Neural-network predictions for materials that may not exist.

| compound | space group | theory | result |
|---|---|---|---|
| W2Ni7Pd | C2/m, #12 | ML-r²SCAN | plasma frequency 2.98 eV |
| NiRhPdPt | I-4m2, #119 | ML-r²SCAN | plasma frequency 5.63 eV |
| Ca4RhCu2 | I4/mmm | ML-r²SCAN | plasma frequency 3.48 eV |
| Hf4ZrN4 | I4/m, #87 | ML-r²SCAN, from the Fermi surface | mean plasma frequency 4.23 eV |
| Mg8Rh2Ag | Cm | ML-r²SCAN | plasma frequency 4.77 eV |
| Al3Ga4Cu2Ir3 | I4/mmm, #139 | ML-r²SCAN | plasma frequency 4.83 eV |
| InNiPt2 | F-43m, #216 | ML-r²SCAN | plasma frequency 5.21 eV |
| Ti4Ge3Ag | R-3m, #166 | ML-r²SCAN | plasma frequency 2.51 eV |
| Nd2Co3Si | P6_3/mmc, #194 | ML-r²SCAN | plasma frequency 2.29 eV |
| Ag3BiSe2S2 | C2 | ML-r²SCAN+rVV10 | plasma frequency 1.85 eV |
| Ga3Ag8Pd | R3m | ML-r²SCAN | plasma frequency 6.20 eV |
| Ca2Zr6ZnB | R-3m, #166 | ML-r²SCAN | plasma frequency 2.06 eV |
| VCo8Ag5Ir3 | I4mm, #107 | ML-r²SCAN | plasma frequency 4.05 eV |
| Hf3MnIn2SbAsPt8 | Fm-3m, #225 | ML-r²SCAN | plasma frequency 3.97 eV |
| Pd2Pt4Ag | C2/m | ML-r²SCAN | plasma frequency 4.22 eV |
| Zr2RuAu3Ge4 | P-4m2, #115 | ML-r²SCAN | plasma frequency 3.15 eV |